Task: estimate the ML-r2SCAN result for Cs4OTe in P4/mmm.
Answer: effective mass of conduction electrons within the a–b plane 0.35 mₑ

Q: What does ML-r2SCAN give for TlLiHfF6 in P-31c?
A: The effective mass of conduction electrons within the a–b plane is 1.06 mₑ.

Q: What does ML-r2SCAN+rVV10 give for Fr3CsTl4B8Cl32 in P3m1?
A: The effective mass of conduction electrons within the a–b plane is 2.51 mₑ.

Q: What does ML-r2SCAN+rVV10 give for Bi4Te3O3 in P31c?
A: The effective mass of conduction electrons within the a–b plane is 0.227 mₑ.

Task: estimate the ML-r2SCAN result for AgPbZrVO6 in R3m.
Answer: effective mass of conduction electrons within the a–b plane 1.59 mₑ

Task: estimate the ML-r2SCAN+rVV10 result for Tl2AgAsSe4 in I-42m.
Answer: effective mass of conduction electrons within the a–b plane 0.39 mₑ

Task: estimate the ML-r2SCAN+rVV10 result for Tl2BaNi2F8 in R-3m.
Answer: effective mass of conduction electrons within the a–b plane 1.25 mₑ

Task: estimate the ML-r2SCAN+U result for MgMo4O8 in R-3m.
Answer: effective mass of conduction electrons within the a–b plane 5.4 mₑ

Q: What does ML-r2SCAN give for Ca3Lu3Mo2I3O24 in P-31c?
A: The effective mass of conduction electrons within the a–b plane is 1.69 mₑ.

Task: estimate the ML-r2SCAN+U result for MgCo2SbO6 in R3.
Answer: effective mass of conduction electrons within the a–b plane 3.0 mₑ

Task: estimate the ML-r2SCAN+rVV10 result for Tl2ZnGeSe4 in I-42m.
Answer: effective mass of conduction electrons within the a–b plane 0.44 mₑ

Q: What does ML-r2SCAN+rVV10 give for C8I2Cu2O6 in R-3?
A: The effective mass of conduction electrons within the a–b plane is 6.6 mₑ.

Task: estimate the ML-r2SCAN result for Ga2Sn3Pb3I10Cl8 in P-3.
Answer: effective mass of conduction electrons within the a–b plane 0.72 mₑ

Task: estimate the ML-r2SCAN result for BaCaAg2As2 in P-3m1.
Answer: effective mass of conduction electrons within the a–b plane 0.106 mₑ

Task: estimate the ML-r2SCAN+rVV10 result for KScHgBr6 in P-31c.
Answer: effective mass of conduction electrons within the a–b plane 1.23 mₑ

Task: estimate the ML-r2SCAN+U result for CdCaCrCuO6 in P4mm.
Answer: effective mass of conduction electrons within the a–b plane 2.82 mₑ

Task: estimate the ML-r2SCAN result for NaBiAsS4O3 in R3m.
Answer: effective mass of conduction electrons within the a–b plane 1.41 mₑ

Task: estimate the ML-r2SCAN result for Rb2AuS2 in I4/mmm.
Answer: effective mass of conduction electrons within the a–b plane 3.7 mₑ

Task: estimate the ML-r2SCAN+rVV10 result for Sc3SeI7 in P3m1.
Answer: effective mass of conduction electrons within the a–b plane 1.25 mₑ

Q: What does ML-r2SCAN give for RbMg4As3 in R-3m?
A: The effective mass of conduction electrons within the a–b plane is 0.214 mₑ.

Q: What does ML-r2SCAN give for BaNi2S3 in P4_12_12?
A: The effective mass of conduction electrons within the a–b plane is 1.79 mₑ.

Task: estimate the ML-r2SCAN+rVV10 result for LiNpI6 in P-31m.
Answer: effective mass of conduction electrons within the a–b plane 4.4 mₑ

Q: What does ML-r2SCAN+rVV10 give for NaUTaS6 in P312?
A: The effective mass of conduction electrons within the a–b plane is 14.6 mₑ.

Task: estimate the ML-r2SCAN result for Cs2NaSi6N9 in P6_3/m.
Answer: effective mass of conduction electrons within the a–b plane 0.65 mₑ

Q: What does ML-r2SCAN+rVV10 give for Rb4Ho3YS8 in R-3m?
A: The effective mass of conduction electrons within the a–b plane is 0.53 mₑ.

Q: What does ML-r2SCAN give for AgGaO2 in P63/mmc?
A: The effective mass of conduction electrons within the a–b plane is 0.38 mₑ.

Task: estimate the ML-r2SCAN+rVV10 result for K2ZnSn2Se6 in P4/ncc.
Answer: effective mass of conduction electrons within the a–b plane 0.50 mₑ

Task: estimate the ML-r2SCAN+U result for NaMn2SbO6 in R3.
Answer: effective mass of conduction electrons within the a–b plane 2.02 mₑ

Task: estimate the ML-r2SCAN result for Ag3Au3ZrO8 in R-3m.
Answer: effective mass of conduction electrons within the a–b plane 0.78 mₑ

Task: estimate the ML-r2SCAN result for Fe2YLi3O6 in P4/mmm.
Answer: effective mass of conduction electrons within the a–b plane 3.5 mₑ

Q: What does ML-r2SCAN+U give for NaFeCu2F8 in I422?
A: The effective mass of conduction electrons within the a–b plane is 25.7 mₑ.

Q: What does ML-r2SCAN+rVV10 give for RbSbO3 in R-3?
A: The effective mass of conduction electrons within the a–b plane is 0.38 mₑ.